ML-r2SCAN meta-GGA predicts that ZnSnP11 (P21/c) has a B_0 of 35.0 GPa.
ML-r2SCAN meta-GGA gives a solid solution of niobium in nickel at a temperature of 750 K a Gibbs free energy of grain boundary segregation of -0.61 eV.
ML-r2SCAN meta-GGA gives Sr13 Y2 (P-1) a B_0 of 12.8 GPa.
ML-r2SCAN+rVV10 gives Cs3 Er1 Pb2 Se5 (C2/c) a hole effective mass of 0.92 m0.
ML-r2SCAN+rVV10 gives Ag1 Cl6 Cs1 Pd1 (P312) a hole effective mass of 15.2 m0.
ML-r2SCAN+rVV10 gives As7 Cs4 Ge2 Ni3 Zn2 (P1) a predicted VBM–CBM gap of 0.00 eV.
ML-r2SCAN+rVV10 with HSE06 band edges predicts that 1L arsenene in contact with Pd(111) (remark: this method failed a lab check) has an electron injection barrier of 0.99 eV.
ML-r2SCAN+rVV10 gives Al1 Ga2 Sb3 (Cc) (at T = 300 K) a lattice thermal conductivity κ_l in the absence of isotopic disorder of 34 W m-1 K-1.
ML-HSE06 hybrid DFT gives Mn on Cu's site in CuNb3O8 (P21/c) (remark: further charges may be stable) a (+/0) defect level above the top of the valence band of 1.52 eV.
ML-r2SCAN meta-GGA gives the Be1 Mg2 Te3 (010) surface (Cc) an IP of 5.90 eV.
ML-r2SCAN+rVV10 gives Ba2 Ni1 Pt1 (P-6m2) a formation energy from the elements of -0.38 eV per atom.
ML-HSE06 with spin–orbit coupling predicts that the interface of AlAs0.5P0.25Sb0.25 with In0.1875Al0.25Ga0.5625As grown on GaAs(110) (remark: this method failed a lab check) has a barrier height for electrons going from the first layer to the second layer of 0.16 eV.
ML-r2SCAN meta-GGA gives Ni and Ta on each other's sites in TaNiSi (Pnma) (charge: 0) a swap energy ΔE_swap for two nearby atoms of 2.59 eV.
ML-r2SCAN meta-GGA predicts that Hf1 Ir4 Mo1 Sc2 (P4/mmm) has a room-temperature resistivity of 24.3 μΩ·cm.
ML-r2SCAN+U predicts that pyroxene CaCoGe2O6 (at T = 300 K) has a lattice thermal conductivity κ_l in the absence of isotopic disorder of 5.4 W m-1 K-1.
ML-r2SCAN+rVV10 predicts that C15H15NO3S (P-1) has a CBM effective mass of 7.6 m0.
ML-r2SCAN meta-GGA gives the (201) surface of Si3Ga2 (P4/mbm) a workfunction of 4.58 eV.
ML-r2SCAN+rVV10 with HSE06 band edges gives As on Se's site in Rb3GePSe7 (P-1) (remark: further charges may be stable) a (+/0) defect level above the top of the valence band of 0.63 eV.
ML-r2SCAN with HSE06's shift gives amorphous Nb96Al4 oxide (remark: a learned potential made the glass; this method failed a lab check) a predicted E_g (Tauc) of 4.15 eV.
ML-r2SCAN meta-GGA gives the point defect V_Rh^0 in Ag1 Rh1 S2 (R-3m) (Rh-rich regime) an energy of formation of 3.48 eV.
ML-r2SCAN meta-GGA predicts that the (100) surface of Ca2Zn2SiGeO8 (Immm) has an IP of 5.90 eV.
ML-r2SCAN meta-GGA gives the B1 O1 Sc2 (010) surface (Cmcm) a workfunction of 2.34 eV.
ML-r2SCAN meta-GGA predicts that Hf1 Mo5 (Cmmm) has an unscreened plasma frequency of 6.24 eV.
ML-r2SCAN meta-GGA predicts that Co1 Ir1 Sb2 Ti2 (Pm) has a CBM effective mass of 1.93 m0.